At the ML-DFT (r2SCAN) level, LiTi4Ag7Hg4Te16 in P-1 shows a vibrational zero-point energy of 20 meV/atom.
At the ML-r2SCAN+U level, CaZnP4O12 in C2/c shows a vibrational zero-point energy of 96 meV/atom.
According to ML-DFT (r2SCAN), orthorhombic Al1 As3 Sr3 in Cmce has a vibrational zero-point energy of 27 meV/atom.
According to ML-r2SCAN+rVV10, tetragonal Bi1 Cd2 S2 Sb2 Y1 in P4mm has a vibrational zero-point energy of 24 meV/atom.
At the ML-DFT (r2SCAN) level, hexagonal Cu2 F6 Mo1 in P63/mmc shows a vibrational zero-point energy of 45 meV/atom.
At the ML-DFT (r2SCAN) level, monoclinic ordered PuSc2In0.5Ga0.5O8 in Pm shows a vibrational zero-point energy of 66 meV/atom.
According to ML-DFT (r2SCAN), monoclinic Co2 La1 P6 Pd1 Zr2 in Pm has a vibrational zero-point energy of 42 meV/atom.
At the ML-DFT (r2SCAN) level, tetragonal ordered Mg0.25Zn0.75S in P-4m2 shows a vibrational zero-point energy of 41 meV/atom.
According to ML-r2SCAN+rVV10, monoclinic As1 Cs1 H1 Li1 O3 in C2 has a vibrational zero-point energy of 91 meV/atom.
According to ML-DFT (r2SCAN), cubic In1 O6 Ra1 Sb1 Sr1 in F-43m has a vibrational zero-point energy of 55 meV/atom.
At the ML-DFT (r2SCAN) level, triclinic Dy5 K2 Mo4 O25 Rh3 in P-1 shows a vibrational zero-point energy of 67 meV/atom.
According to ML-DFT (r2SCAN), tetragonal Cu1 In5 Se8 in P-4m2 has a vibrational zero-point energy of 25 meV/atom.
According to ML-r2SCAN+U, rhombohedral Al2 O6 Sn1 Zr1 in R3 has a vibrational zero-point energy of 72 meV/atom.
At the ML-DFT (r2SCAN) level, SrSnMnO6 in P-31c shows a vibrational zero-point energy of 66 meV/atom.
At the ML-DFT (r2SCAN) level, CaSb3O8 in Cm shows a vibrational zero-point energy of 67 meV/atom.
At the ML-DFT (r2SCAN) level, tetragonal Au2 F8 Hg1 in I422 shows a vibrational zero-point energy of 48 meV/atom.
At the ML-r2SCAN+rVV10 level, monoclinic B2 Be1 S4 in Pc shows a vibrational zero-point energy of 80 meV/atom.
According to ML-r2SCAN+rVV10, monoclinic Nb1 Sb1 Te4 in C2/m has a vibrational zero-point energy of 21 meV/atom.
At the ML-DFT (r2SCAN) level, monoclinic Os1 S1 Sb1 in P21/c shows a vibrational zero-point energy of 42 meV/atom.
According to ML-DFT (r2SCAN), orthorhombic Cu1 Mn1 P1 S2 in Cmc21 has a vibrational zero-point energy of 42 meV/atom.
At the ML-r2SCAN+rVV10 level, Sc3Bi3Te5 in C2/m shows a vibrational zero-point energy of 20 meV/atom.
According to ML-r2SCAN+rVV10, tetragonal Ac1 As1 Ga14 Si7 Te7 in P-4m2 has a vibrational zero-point energy of 34 meV/atom.
At the ML-DFT (r2SCAN) level, tetragonal B14 Re1 Sc3 Y2 Zr1 in P4mm shows a vibrational zero-point energy of 89 meV/atom.
At the ML-r2SCAN+U level, rhombohedral Li2 Ni3 O8 Sb1 in R-3 shows a vibrational zero-point energy of 76 meV/atom.